ML-HSE06 hybrid DFT gives ordered Cd0.5Mg0.5O [P-4m2, No. 115] an estimated band-gap energy of 2.4 eV. ML-r2SCAN meta-GGA gives Na2BeGeO4 [P2_1/c, No. 14] a hole effective mass m_h* of 7 m₀. ML-HSE06+SOC gives the interface of GaAs1−xSbx (x = 0.875) with InxAl1−xAs (x = 0.375), coherently strained to (001)-oriented InAs0.625P0.375 (remark: this method failed a lab check) a valence band lineup (GaAs0.125Sb0.875 measured from In0.375Al0.625As) of 0.8 eV. ML-r2SCAN+U gives LiZnAsO4 [P2_1/m, No. 11] an elastic shear modulus of 31 GPa. ML-r2SCAN meta-GGA gives BaRh2AuP [P4/nmm] a formation enthalpy of -0.8 eV per atom. ML-r2SCAN+rVV10 with HSE06 band edges gives P on Te's site in Cu2BeSnTe2Se2 [C2] (remark: further charges may be stable) a transition level ε(0/-) measured from the VBM of 0.0 eV. ML-r2SCAN+rVV10 with HSE06 band edges gives a LaMg3 (110) contact on gadolinium niobate (010) (remark: this method failed a lab check; 4f levels left out) an electron injection barrier of 0.5 eV. ML-r2SCAN meta-GGA predicts that Pd in dilute solid solution in bcc elemental ruthenium has an enthalpy of solution from the pure element of 0.6 eV.